A fitted model's guesses for known or invented materials (not simulated directly).

[ML-RPBE] Sr2YGeS5 (#36), (100)-oriented surface: adsorption energy of N by RPBE = 1.04 eV
[ML-r²SCAN+U] MnGaSnO5 (#58), (110)-oriented surface: ionization potential = 6.84 eV
[ML-r²SCAN+rVV10] Co4IrAl5 (#123), (001)-oriented surface: surface energy = 2.95 J/m²
[ML-r²SCAN+rVV10 with HSE06 band edges] tetragonal Ba3SiO5 (001) with an orthorhombic Ag2BaSnS4 (010) overlayer, coincidence cell 2: valence offset (film less substrate) = 0.82 eV
[ML-r2SCAN] LaAg6Si2 (P4/mmm), (101) surface: work function = 3.56 eV
[ML-r²SCAN+rVV10] bilayer of GeAsSe (remark: this method failed a lab check): work of separation = 0.272 J/m²
[ML-r2SCAN] Mg3Sn2B2P2O15 (#155), 300 K: isotopically pure lattice thermal conductivity = 8.0 W/(m K)
[ML-HSE06] SrBi2O4 (#12), interstitial Sr (remark: further charges may be stable): transition level above valence band (+1/0) = 3.53 eV
[ML-r2SCAN] Ac3PS3 (#161), (11-20)-oriented surface: surface energy = 0.85 J/m²
[ML-r²SCAN+rVV10] a-Hf30.6P5O45.7N18.7 (remark: a learned potential made the glass): density = 8.82 g/cm³
[ML-r²SCAN+rVV10] Sc2SnSe4 (#166), temperature: 300: mean lattice thermal conductivity with one isotope of each element at 300 K by the Boltzmann equation in r2SCAN = 2.57 W/(m K)
[ML-r2SCAN] Cd3MgS4 (#215) (remark: without LO-TO splitting): highest zone-center phonon frequency = 330 cm⁻¹
[ML-r²SCAN+rVV10 with HSE06 band edges] trigonal Sb2Te (0001) on top of orthorhombic MoO3 (100) (remark: this method failed a lab check): electron barrier = 0.34 eV
[ML-r²SCAN+rVV10] hexagonal YInO3 (10-10)/tetragonal Cu2ZnGeSe4 (101) interface (remark: this method failed a lab check): work of separation = 0.97 J/m²
[ML-HSE06 with spin-orbit coupling] K3YSb2Te6 (#12): predicted band gap = 1.56 eV
[ML-r²SCAN+rVV10] AsH8S13N3 (#2): hole mass = 5.5 m_e
[ML-r2SCAN] Pt6AuZn5 (#71), (123)-oriented surface: work function = 5.04 eV
[ML-r²SCAN+rVV10] RhPS4 (#112), (101)-oriented surface: ionization potential = 5.77 eV
[ML-r²SCAN on a learned potential's paths] Pt4Al (#83), Pt diffusion via vacancies, path: the easiest: migration barrier = 1.30 eV
[an ML model of a dielectric-dependent hybrid+SOC] LaScO3/SrZr0.75Hf0.25O3 heterostructure, coherently strained to (001)-oriented SrTiO3 (remark: this method failed a lab check): electron barrier from the first layer into the second = -0.82 eV
[ML-r²SCAN+rVV10] C13H10Cl2N2O (C2/c), at 300 K: isotopically pure lattice thermal conductivity = 1.52 W/(m K)
[ML-r²SCAN+U] Ba2PbWO6 (#225), Pb–Ba antisite pair, charge: 0: energy to exchange two nearby atoms = 1.25 eV
[an ML model of a dielectric-dependent hybrid+SOC] KNbO3/SrHf0.75Sn0.25O3 heterostructure, coherently strained to (001)-oriented SrTiO3 (remark: this method failed a lab check): hole barrier from the first layer into the second = 0.41 eV
[ML-r²SCAN+rVV10] a-Al28Si15.1O26.2N30.7 (remark: a learned potential made the glass): density = 3.04 g/cm³
[ML-r²SCAN+rVV10] C8H5Al2NO8 (#2): formation energy = -1.17 eV per atom
[ML-r²SCAN+rVV10] TlNaSn2I6 (#146): formation energy = -0.71 eV per atom
[ML-r²SCAN with HSE06 band edges] ScPt3 on N-terminated diamond(001) (remark: this method failed a lab check): electron barrier = 3.39 eV
[ML-r2SCAN] Ba3Pt3Al2 (Cmcm): shear modulus = 14.1 GPa
[ML-r²SCAN+rVV10] La6Pr6Sn2Sb3Te7 (#38), (100)-oriented surface: work function = 3.20 eV
[ML-r²SCAN+D3] a-Te-Sb-Ge (27 at.% Sb and 14 at.% Ge, balance Te) (remark: a learned potential made the glass): formation energy = 0.01 eV/atom
[ML-r²SCAN+rVV10] In9Cu2SnHg2Se17 (#111): bulk modulus = 42.3 GPa
[ML-r2SCAN] La3Sc6Zn4Si7Ir6 (#65): shear modulus = 65 GPa